Surrogate-model predictions

* P2/c LuTaO4(010) on P21/c BaO2H2(001): ML-estimated r2SCAN+rVV10 work of separation (WoS) 0.92 J m-2
* cubic GeTe(111) with a cubic NbN(100) overlayer: ML-estimated r2SCAN+rVV10 (remark: this method failed a lab check: work of separation) work of separation (WoS) 0.97 J m-2
* R-3m KPrO2(10-14) on C2/c GdNbO4(010): ML-estimated r2SCAN+rVV10 work of separation (WoS) 1.03 J m-2
* InSe(0001) (P63/mmc) with a monoclinic Ir4Si5(001) overlayer: ML-estimated r2SCAN+rVV10 (remark: this method failed a lab check: work of separation) work of separation (WoS) 0.72 J m-2
* rhombohedral As(0001) with a tetragonal CuAu(001) overlayer: ML-estimated r2SCAN+rVV10 work of separation (WoS) 1.67 J m-2
* trigonal CaZn2P2(10-11) with an orthorhombic LiC(101) overlayer: ML-estimated r2SCAN+rVV10 work of separation (WoS) 0.86 J m-2
* Fm-3m HgF2(100) on I-42d ZnSnP2(100): ML-estimated r2SCAN+rVV10 work of separation (WoS) 2.48 J m-2
* Fm-3m ThN(100) on Im-3m V(111): ML-estimated r2SCAN+rVV10 work of separation (WoS) 3.38 J m-2
* CrB-type NiB(111) with a cubic ZrRu(111) overlayer: ML-estimated r2SCAN+rVV10 work of separation (WoS) 4.29 J m-2
* NaCl-type PaN(111) with a body-centered cubic Nb(111) overlayer: ML-estimated r2SCAN+rVV10 work of separation (WoS) 3.69 J m-2
* Cmcm YGe(010) on P63/mmc Os(0001): ML-estimated r2SCAN+rVV10 work of separation (WoS) 3.64 J m-2
* rhombohedral RbNdS2(10-14) with a half-Heusler ZrCoBi(110) overlayer: ML-estimated r2SCAN+rVV10 work of separation (WoS) 0.88 J m-2
* I-42d ZnSnAs2(110) on Pm-3m SrZrO3(110): ML-estimated r2SCAN+rVV10 work of separation (WoS) 1.18 J m-2
* cubic CoSi(100) with a rhombohedral Zr3O(11-23) overlayer: ML-estimated r2SCAN+rVV10 work of separation (WoS) 4.14 J m-2
* Fd-3m LuIr2(100) on Fm-3m Cs2TeBr6(100): ML-estimated r2SCAN+rVV10 (remark: this method failed a lab check: work of separation) work of separation (WoS) 0.6 J m-2
* Fm-3m Ni(111) on Pm-3m VIr3(111): ML-estimated r2SCAN+rVV10 work of separation (WoS) 4.8 J m-2
* orthorhombic Ag2BaSnS4(010) with a hexagonal Ta3AlC2(0001) overlayer: ML-estimated r2SCAN+rVV10 (remark: this method failed a lab check: work of separation) work of separation (WoS) 2.7 J m-2
* sillenite-type Bi12SiO20(100) with an orthorhombic BaBr2(100) overlayer: ML-estimated r2SCAN+rVV10 work of separation (WoS) 0.55 J m-2
* tetragonal WSi2(101) with a hexagonal TiB2(10-12) overlayer: ML-estimated r2SCAN+rVV10 work of separation (WoS) 3.5 J m-2
* rhombohedral MgTiO3(01-12) with a monoclinic HfS3(001) overlayer: ML-estimated r2SCAN+rVV10 work of separation (WoS) 0.39 J m-2
* tetragonal WB(001) with a tetragonal NbPd3(001) overlayer: ML-estimated r2SCAN+rVV10 work of separation (WoS) 4.89 J m-2
* Nb(110)/BaO-terminated cubic perovskite-type BaSnO3(001): ML-estimated r2SCAN+rVV10 (remark: this method failed a lab check: a work of adhesion's change between two substrates) interfacial cleavage energy 1.15 J m-2
* D0a Cu3Al(021) with a tetragonal FeNi(101) overlayer: ML-estimated r2SCAN+rVV10 work of separation (WoS) 3.66 J m-2
* I4/mmm Li2CN2(101) on Fdd2 Ag2O3(010): ML-estimated r2SCAN+rVV10 work of separation (WoS) 1.66 J m-2